Machine-learning estimates, not calculations

| Compound | Space group | System | Theory | Remark | Result |
|---|---|---|---|---|---|
| 4H-SiC | - | P–Co defect pair (P_Si–Co_i) | estimated hybrid DFT (HSE06) | - | pair binding energy (positive if bound) for P_Si^{•} + Co_i^{••} ⇌ (P_Si–Co_i)^{•••} -1.14 eV |
| alpha-quartz SiO2 | P3221 | interstitial Cu next to interstitial O | ML-hybrid DFT (HSE06) | - | pair binding energy (positive if bound) for Cu_i^{••} + O_i^{×} ⇌ (Cu_i–O_i)^{••} 0.51 eV |
| diamond cubic Si | Fd-3m | Zn–Cl defect pair (Zn_Si–Cl_i) | estimated hybrid DFT (HSE06) | shallow levels aren't counted | ε(0/-1) − E_v 0.48 eV |
| sinoite (Si2N2O) | - | Ca–W defect pair (CaSi–WSi) | ML-predicted hybrid DFT (HSE06) | - | pair binding energy (positive if bound) for neutral pair from neutral constituents 4.14 eV |
| ZrSiO4 | I41/amd | Al on Zr's site next to Ge on Zr's site | ML-estimated hybrid DFT (HSE06) | - | pair binding energy (positive if bound) for Al_Zr^{×} + Ge_Zr^{×} ⇌ (Al_Zr–Ge_Zr)^{×} 0.28 eV |
| molybdenite (MoS2) | P6_3/mmc | defect pair of a Mo vacancy and a vanadium interstitial | surrogate hybrid DFT (HSE06) | shallow levels aren't counted | ε(0/-1) − E_v 0.48 eV |
| 2H-AlN | - | Sb–Zn defect pair (SbAl–ZnAl) | ML-estimated hybrid DFT (HSE06) | - | pair binding energy (positive if bound) for E_F = E_v + E_g/2 1.12 eV |
| monoclinic HfZrO4 | Pc | Na–vacancy defect pair (NaHf–VO), alloy in an ordered configuration | estimated hybrid DFT (HSE06) | - | pair binding energy (positive if bound) for Na_Hf′ + V_O^{••} ⇌ (Na_Hf–V_O)^{•} 1.46 eV |
| zinc-blende SiGe | F-43m | P on Ge's site next to vanadium (V, which isn't a vacancy) on Ge's site, an ordered alloy | ML-predicted hybrid DFT (HSE06) | - | pair binding energy (positive if bound) for P_Ge^{•} + vanadium_Ge′ ⇌ (P_Ge–vanadium_Ge)^{×} 0.43 eV |
| sapphire (Al2O3) | - | defect pair of an O vacancy and a vanadium interstitial | surrogate hybrid DFT (HSE06) | - | pair binding energy (positive if bound) for V_O^{••} + vanadium_i^{•••} ⇌ (V_O–vanadium_i)^{•••••} -1.78 eV |
| alpha-quartz GeO2 | - | Be–F defect pair (BeGe–FO) | ML-predicted hybrid DFT (HSE06) | - | pair binding energy (positive if bound) for neutral pair from neutral constituents 4.44 eV |
| monoclinic HfO2 | P2_1/c | Sn–N defect pair (Sn_Hf–N_i) | ML-hybrid DFT (HSE06) | - | pair binding energy (positive if bound) for neutral pair from neutral constituents 0.17 eV |
| GaN | P63mc | Ta migration by the interstitial mechanism, wurtzite, charge +5 | surrogate DFT (r2SCAN) | - | migration barrier 1.88 eV |
| cubic C | Fd-3m | P–H defect pair (P_C–H_i) | estimated hybrid DFT (HSE06) | shallow levels aren't counted | E_c − ε(+1/0) 3.08 eV |
| cassiterite (SnO2) | - | Cl–Mg defect pair (ClO–MgSn) | surrogate hybrid DFT (HSE06) | - | pair binding energy (positive if bound) for Cl_O^{•} + Mg_Sn^{×} ⇌ (Cl_O–Mg_Sn)^{•} 1.39 eV |
| cuprite Cu2O | - | Co_i migration, net charge 0 | ML-predicted hybrid DFT (HSE06) | - | migration barrier 0.52 eV |
| monoclinic ZrO2 | P21/c | Zn on Zr's site next to interstitial C | ML-predicted hybrid DFT (HSE06) | - | pair binding energy (positive if bound) for Zn_Zr′′ + C_i^{••} ⇌ (Zn_Zr–C_i)^{×} 2.39 eV |
| zinc-blende AlAs | F-43m | Zn on Al's site next to interstitial Cr | surrogate hybrid DFT (HSE06) | - | pair binding energy (positive if bound) for Zn_Al′ + Cr_i^{•} ⇌ (Zn_Al–Cr_i)^{×} 0.6 eV |
| cubic BAs | - | Cd–Cl defect pair (CdB–ClAs) | estimated hybrid DFT (HSE06) | - | pair binding energy (positive if bound) for Cd_B′ + Cl_As^{•} ⇌ (Cd_B–Cl_As)^{×} 1.53 eV |
| InGaZnO4 | P2/m | Hf on In's site next to Ta on Zn's site, an ordered alloy | ML-predicted hybrid DFT (HSE06) | - | pair binding energy (positive if bound) for neutral pair from neutral constituents -0.08 eV |
| β-Si3N4 | P6_3/m | Ta–Zr defect pair (TaSi–ZrSi) | surrogate hybrid DFT (HSE06) | - | pair binding energy (positive if bound) for Ta_Si′ + Zr_Si′′ ⇌ (Ta_Si–Zr_Si)′′′ 0.29 eV |
| ZB GaAs | - | Cl–Cu defect pair (Cl_i–Cu_i) | ML-predicted hybrid DFT (HSE06) | - | pair binding energy (positive if bound) for neutral pair from neutral constituents 1.34 eV |
| C-type Y2O3 | - | W–vacancy defect pair (WY–VY) | ML-estimated hybrid DFT (HSE06) | - | pair binding energy (positive if bound) for W_Y^{••} + V_Y′′′ ⇌ (W_Y–V_Y)′ 2.09 eV |
| hexagonal La2O3 | - | Zr_i migration, doubly positive | ML-predicted DFT (r2SCAN) | - | migration barrier 1.59 eV |
| 2H-WS2 | P63/mmc | vacancy of W next to interstitial Ni | surrogate hybrid DFT (HSE06) | - | pair binding energy (positive if bound) for V_W′′′ + Ni_i^{×} ⇌ (V_W–Ni_i)′′′ 1.76 eV |
| rhombohedral perovskite LaAlO3 | - | B–Re defect pair (BAl–ReAl) | estimated hybrid DFT (HSE06) | shallow levels aren't counted | ε(+3/+2) − E_v 2.34 eV |
| anatase TiO2 | - | Ru_i migration, singly positive | ML-estimated hybrid DFT (HSE06) | - | migration barrier 1.35 eV |
| zinc-blende CdTe | - | Mo_i migration, singly positive | surrogate hybrid DFT (HSE06) | - | migration barrier 0.8 eV |
| zinc-blende InP | - | Al_i migration, triply positive | ML-DFT (r2SCAN) | - | migration barrier 1.4 eV |
| monoclinic Ga2O3 | - | Be–Sr defect pair (BeGa–SrGa) | estimated hybrid DFT (HSE06) | - | pair binding energy (positive if bound) for Be_Ga^{×} + Sr_Ga^{×} ⇌ (Be_Ga–Sr_Ga)^{×} 1.29 eV |